{"compound": "monoclinic KYV4O12", "space_group": "P21/c, No. 14", "method": "ML-r2SCAN shifted to the HSE06 gap", "real refractive index (589 nm)": 2.05}
{"compound": "rhombohedral YAg3Si7", "space_group": "R-3c, No. 167", "method": "ML-r²SCAN", "incompressibility K [GPa]": 95}
{"compound": "tetragonal HgZnSi2P4", "space_group": "I-4, No. 82", "method": "ML-r²SCAN", "ε_ionic": 2.73}
{"compound": "hexagonal K2Ti", "space_group": "P6/mmm, No. 191", "method": "ML-r²SCAN", "interband part of Im ε(ω) at a photon energy of 0.75 eV": 24.2}